Approximate values: calculated results with some random noise added.

Going by approximate HSE06 hybrid DFT, the E_seg (relative to bulk Al0.25Ga0.75N) for Te substituting for N at the Al0.25Ga0.75N/GaN(0001) heterointerface (2.85×10¹⁴ atoms/cm²) should be -0.2 eV.
The approximate PBE0 prediction for the (+/0) thermodynamic transition level above the valence band edge of Si replacing Sn (Si_Sn) in rutile tin dioxide is 0.97 eV.
The valence band step from MgPSe3 to MoSi2N4 that approximate r2SCAN+rVV10 with HSE06 band edges assigns to a MgPSe3/MoSi2N4 heterobilayer (remark: this method failed a lab check: barrier for holes) is 0.12 eV.
The approximate HSE06 hybrid DFT result for the binding energy (C_Si^× + P_Si^• ⇌ (C_Si-P_Si)^•, energy cost of separating the pair) of C on Si's site next to P on Si's site in 4H-SiC (P63mc) is about -0.53 eV.
Checked the approximate r2SCAN+rVV10 interfacial work of separation for tetragonal ZrS (001)/trigonal Li2ZrF6 (20-21) (remark: this method failed a lab check: work of separation) and got about 0.34 J m⁻².
For an Er3Si5/Si (110) Schottky junction, with S segregated at the interface (remark: this method failed its lab check; 4f levels left out), the ΦBp at the approximate r2SCAN with HSE06 band edges level of theory is about 1.4 eV.
For a Zn0.625Mg0.375S0.4375Te0.5625/CdMgSe (Cd content 25%) heterostructure on InP(001), the approximate HSE06 + SOC conduction band step from Zn0.625Mg0.375S0.4375Te0.5625 to Cd0.25Mg0.75Se is -0.5 eV.
The predicted E_seg (relative to bulk AlAs) for N substituting for As at the AlAs/GaAs(001) heterointerface (1.56×10¹⁴ atoms/cm²), using approximate r2SCAN meta-GGA, is 0.01 eV.
Applied to a Σ3(111) Mo GB with S inserted in cavity 1, approximate r2SCAN (Ansatz, on a learned potential's structure, grain ang: 18, mesh ang: 32, relaxed ang: 11) gives the segregation energy per point defect as about -2.44 eV.
What does approximate r2SCAN meta-GGA give for the ΔG_seg at grain boundaries of a solid solution of zirconium in silver at a temperature of 700 K? about -0.3 eV.
Within approximate r2SCAN meta-GGA, the impurity transfer energy from bulk GaAs to bulk In0.25Ga0.75As for Sc_Ga or Sc_In at the In0.25Ga0.75As/GaAs(001) interface (1.56×10¹⁴ atoms/cm²) comes to -0.15 eV.
[approximate HSE06 hybrid DFT] The conduction band step from Si to Si0.75Ge0.25 for the Si0.75Ge0.25-on-Si(001) heterojunction (remark: the alloy is an ordered stand-in) is about -0.15 eV.
Turning to GaN/Al0.5Ga0.5N on GaN(0001) (remark: this method failed a lab check: barrier for holes), the approximate HSE06 + SOC valence band step from Al0.5Ga0.5N to GaN amounts to 0.27 eV.
The value we adopt for the approximate r2SCAN with HSE06 band edges ΦBp of PdSi on Si(001), with segregated Ba (remark: this method failed its lab check) is 0.47 eV.
Approximate r2SCAN meta-GGA predicts the change in band lineup (In0.5Ga0.5As minus InP) for Sb in place of As or P at the interface of In0.5Ga0.5As on InP(001) (1.43×10¹⁴ per cm²) to be about 0.00 eV.
Approximate r2SCAN with HSE06 band edges | ScGa3 on AlGaN2(000-1) (remark: this method failed its lab check) | ΦBn | 1.55 eV
For Cr3Ir deposited on a-Al2O3 (remark: a learned potential made the glass), the unrelaxed Wad at the approximate r2SCAN meta-GGA level of theory is about 2.4 J m⁻².
